Formula  Symmetry  Case  Functional  Remark  Result
LaSb(100) with a CoSi(110) overlayer  -  -  ML-r²SCAN+rVV10  this method failed a lab check  interface separation energy 1.60 J/m^2
NaNF$_{6}$  Fm$\bar{3}$m  -  ML-DFT (r2SCAN)  -  CBM effective mass 1.53 m₀
Al$_{0.5625}$Ga$_{0.4375}$As$_{0.375}$P$_{0.625}$/Zn$_{0.6875}$Cd$_{0.1875}$Mg$_{0.125}$S$_{0.75}$Te$_{0.25}$ heterostructure, coherently strained to (110)-oriented GaAs  -  -  ML-HSE06 + spin-orbit coupling  this method failed a lab check  valence band offset (Al$_{0.5625}$Ga$_{0.4375}$As$_{0.375}$P$_{0.625}$ relative to Zn$_{0.6875}$Cd$_{0.1875}$Mg$_{0.125}$S$_{0.75}$Te$_{0.25}$) 0.43 eV
Fm-3m NaCl(100) on R-3m SrCN2(01-12)  -  -  ML-r²SCAN+rVV10 with HSE06 band edges  -  valence band offset (NaCl relative to SrCN$_{2}$) -2.20 eV
amorphous Hf44Ta40Sr16 oxynitride with 30% N  -  -  ML-r²SCAN with HSE06's shift  a learned potential made the glass; this method failed a lab check  predicted optical band gap (Tauc) 3.58 eV
Sr9Ga11GePt15  P2/m  -  ML-DFT (r2SCAN)  -  shear modulus 33.3 GPa
InGaTe3  Cc  -  ML-r²SCAN and r²SCAN+rVV10  -  electronic contribution to the dielectric constant 9.5
CaRh3Si2  P6/mmm  (20-21) surface  an ML model of the study of adsorption in HSE06 (starting from r²SCAN's structures)  -  energy of adsorption of OH from the Heyd–Scuseria–Ernzerhof (HSE06) functional -1.18 eV
a-Ge$_{26}$As$_{38}$Te$_{36}$  -  -  ML-hybrid DFT (HSE06)  a learned potential made the glass  predicted energy gap excluding band tails 1.39 eV
Rb2La2Ta2O9  P4/mmm  -  ML-hybrid DFT (HSE06)  -  predicted band gap E$_{g}$ 4.18 eV
Si$_{9}$Sn$_{4}$SbTe  Iba2  -  ML-r²SCAN+rVV10  -  bulk modulus B 52 GPa
(31$\bar{1}$)-oriented Hf$_{2}$Nb$_{2}$N$_{3}$ surface  C2/m  -  an ML model of the study of adsorption in HSE06 (starting from r²SCAN's structures)  -  HSE06 ΔE$_{ads}$(H) -0.81 eV
amorphous Si7Se44Te49  -  -  ML-r²SCAN+rVV10  a learned potential made the glass  mass per unit volume 4.93 g cm⁻³
RaNi$_{2}$P$_{2}$  I4/mmm  migration of the radium interstitial, path: the easiest  ML-r²SCAN on a learned potential's paths  -  barrier height for migration 0.61 eV
Gd$_{2}$Rh$_{3}$Si  I$\bar{4}$m2  -  ML-DFT (r2SCAN)  -  room-temperature resistivity 49 μΩ-cm
β-Al0.5Ga1.5O3/β-Al1.5In0.5O3 on β-Al1.5In0.5O3(010)  -  -  an ML model of a dielectric-dependent hybrid + spin-orbit coupling  this method failed a lab check  valence band offset (β-Al$_{0.5}$Ga$_{1.5}$O$_{3}$ relative to β-Al$_{1.5}$In$_{0.5}$O$_{3}$) 0.34 eV
In$_{2}$CS  I$\bar{4}$2d  -  ML-G0W0 with spin-orbit coupling  -  predicted band gap E$_{g}$ 1.24 eV
interface between a-Sr$_{0.7}$Sc$_{0.3}$O$_{1.15}$ and GaN  -  -  ML-r²SCAN with hybrid band edges  a learned potential made the glass; this method failed a lab check  conduction band offset (Sr$_{0.7}$Sc$_{0.3}$O$_{1.15}$ minus GaN) 1.44 eV
rhodium  -  V at infinite dilution  ML-DFT (r2SCAN)  -  impurity solution energy relative to its pure element -1.73 eV
Pb$_{2}$DyGaO$_{5}$  Cc  -  ML-r²SCAN+U  -  heat of formation -2.23 eV atom⁻¹
LuSi on diamond(110)  -  -  ML-DFT (r2SCAN)  -  interfacial energy γ 3.79 J/m^2
CaGa$_{4}$O$_{7}$  Pmn2$_{1}$  -  ML-hybrid DFT (HSE06)  -  electronic contribution to the dielectric constant 2.93
PrPt$_{2}$(100)/InP(110)  -  -  ML-r²SCAN+rVV10 with HSE06 band edges  this method failed a lab check; 4f levels left out  electron barrier height 0.42 eV
(331)-oriented CoGaAl$_{2}$ surface  Fm$\bar{3}$m  -  ML-DFT (r2SCAN)  -  electron work function 4.42 eV
Y$_{2}$O$_{2}$(WO$_{4}$)  C2/c  -  ML-DFT (r2SCAN)  without LO-TO splitting  highest Γ-point phonon frequency 912 cm-1
Cu$_{6}$Sn$_{5}$(001)/AlAs(110)  -  -  ML-r²SCAN+rVV10 with HSE06 band edges  this method failed a lab check  electron barrier height 0.99 eV
calcium oxalate  Pmna  fluorine at the oxygen position (FO)  ML-hybrid DFT (HSE06)  further charges may be stable  (+/0) defect level above the top of the valence band 2.80 eV
AlPSeO$_{3}$  P1  -  ML-hybrid DFT (HSE06)  -  electronic contribution to the dielectric constant 2.86
takedaite (calcium orthoborate)  -  fluorine at the oxygen position (FO)  ML-hybrid DFT (HSE06)  further charges may be stable  (0/−) defect level above the top of the valence band 4.96 eV
Li<sub>6</sub>Cu<sub>4</sub>Be<sub>5</sub>Sn<sub>4</sub>SiS<sub>20</sub>  I-4  Tb atom occupying a Cu lattice site  an ML model of the study of a defect (r²SCAN, against HSE06's band edges)  further charges may be stable  E$_{form}$ (mid-gap Fermi level, growth conditions favoring the defect) 2.91 eV
molybdenum ferrite  C2/m  -  ML-r²SCAN+U  without LO-TO splitting  highest Γ-point phonon frequency 661 cm-1
Nb$_{4}$H$_{23}$C$_{24}$Cl$_{3}$O$_{7}$  P$\bar{1}$  -  ML-r²SCAN+rVV10  -  effective mass of holes 12.7 m₀